Values estimated by a neural network for possibly hypothetical materials.

At the ML-r2SCAN meta-GGA level, NiMnScSi2 (space group I4mm) shows an ε″ (interband, 1.25 eV) of 27.
According to ML-r2SCAN meta-GGA, Y5La5S4 (space group C2/c) has an ε″ (interband, 1.25 eV) of 26.
At the ML-r2SCAN+rVV10 level, TiAu2In2Bi2 (space group C2/m) shows an ε″ (interband, 1.25 eV) of 43.
According to ML-r2SCAN meta-GGA, Pt3Bi3InTaBa3 (space group P-3m1) has an ε″ (interband, 1.25 eV) of 17.
According to ML-r2SCAN meta-GGA, SnAl8Pt6 (space group R-3) has an ε″ (interband, 1.25 eV) of 14.
According to ML-r2SCAN meta-GGA, Au6LaCa2 (space group C2/m) has an ε″ (interband, 1.25 eV) of 23.
At the ML-r2SCAN meta-GGA level, FeZnSi2 (space group P4/mmm) shows an ε″ (interband, 1.25 eV) of 27.
At the ML-r2SCAN meta-GGA level, Nb4CTe5 (space group C2/m) shows an ε″ (interband, 1.25 eV) of 19.
According to ML-r2SCAN meta-GGA, Sn2AgSc6 (space group P-62m) has an ε″ (interband, 1.25 eV) of 21.
At the ML-r2SCAN meta-GGA level, GaSnTi4 (space group P6/mmm) shows an ε″ (interband, 1.25 eV) of 29.
According to ML-r2SCAN meta-GGA, Y5N2Ge (space group I4/mcm) has an ε″ (interband, 1.25 eV) of 17.
At the ML-r2SCAN+rVV10 level, Pd2Ba3As4 (space group C2/m) shows an ε″ (interband, 1.25 eV) of 9.